Surrogate-model predictions for possibly hypothetical materials (not simulated directly)

Crystal, Space group, Theory, Spin-splitting strength α in the conduction band [eV Å]
C2H2BIF3N, "P-1, No. 2", ML-r2SCAN with spin–orbit coupling, 0.0000
C6H10Al6S4, "P42/mmc, No. 131", ML-r2SCAN with spin–orbit coupling, 0.0000
Al2CsBr7, "P21/c, No. 14", ML-r2SCAN with spin–orbit coupling, 0.0000
C24H20N2O10Pb2, "C2/m, No. 12", ML-r2SCAN with spin–orbit coupling, 0.0000
TaSbO4, P-1, ML-r2SCAN with spin–orbit coupling, 0.0000
ScAg2F5, "Pnma, No. 62", ML-r2SCAN with spin–orbit coupling, 0.0000
SnLi2P2, "Ibam, No. 72", ML-r2SCAN with spin–orbit coupling, 0.0000
SiAsS, "Pnna, No. 52", ML-r2SCAN with spin–orbit coupling, 0.0000